Machine-learning estimates for real and hypothetical materials (not simulated directly).

- Ni2In3 on AlP(001): ML-r²SCAN with HSE06 band edges (remark: this method failed a lab check) electron barrier 0.8 eV
- rhombohedral silver scandium oxide (AgScO2) [R-3m, #166], Sc self-interstitial (Sc_i): ML-r²SCAN with HSE06 band edges (remark: further charges may be stable) transition level above valence band (+1/0) 2.8 eV
- orthorhombic BaP2O6 [Pbam, #55], (0 4 1) face, from the bulk band edges: ML-HSE06 ionization potential 8.8 eV
- RhSi on c-BN(001): ML-r2SCAN interface energy 4.2 J/m²
- triclinic LaGdSc2Mo2O12 [P-1, #2]: ML-r2SCAN estimated band gap 3.0 eV
- hexagonal cesium palladium tungsten oxide (CsPdW3O8) [P63/mmc, #194]: ML-r²SCAN+U bulk modulus 72 GPa
- tetragonal Sr3GeO5 [P4/ncc, #130], In substituting for Ge (In_Ge), in the growth that favours it most: ML-r²SCAN with HSE06 band edges (remark: further charges may be stable) formation energy with Fermi level in mid gap 0.3 eV
- amorphous In67Ga22Sb11 oxide: ML-r²SCAN+rVV10 (remark: a learned potential made the glass) Young's modulus 110 GPa
- monoclinic Hf3SiNbO6(AsO4)3 [Cm, #8], neutral O vacancy (V_O), O-rich: ML-r2SCAN formation energy 2.1 eV
- monoclinic cesium thulium sulfide (Cs3TmS3) [C2/m, #12]: ML-HSE06 (remark: 4f levels left out) estimated band gap 3.5 eV
- monoclinic BaSr9Ca2Bi2Au4 [C2/m, #12]: ML-r²SCAN+rVV10 formation energy -0.7 eV per atom
- MgBeSn2As4 [I-4], interstitial H: an ML model of the study of a defect (r²SCAN+rVV10, against HSE06's band edges) (remark: further charges may be stable) defect's formation energy in mid-gap, under the growth that favours it 1.7 eV
- orthorhombic Li2PO2N [Cmc21, #36]: ML-r2SCAN mean electron effective mass 0.6 electron masses
- triclinic LaY(BO3)2 [P1, #1]: ML-r2SCAN static dielectric constant 13
- Nb3Os on CdTe(110): ML-r2SCAN interface energy 1.1 J/m²
- CoGe2(110) contact on BaB2Se6(001): ML-r²SCAN+rVV10 with HSE06 band edges (remark: this method failed a lab check) electron barrier 1.3 eV